Neural-network predictions for known or invented materials

ML-r2SCAN run on CuBa2O2Cl (R-3m, no. 166), neutral chlorine vacancy (V_{Cl}), Cl-rich chemical potentials finished: formation energy E_f = 4.96 eV
ML-HSE06 + spin-orbit coupling run on ZnxCd1−xTe (x = 0.9375)–MgSe1−xTex (x = 0.125) heterointerface on a (001) ZnTe substrate (remark: this method failed a lab check) finished: conduction band offset (MgSe0.875Te0.125 relative to Zn0.9375Cd0.0625Te) = -0.21 eV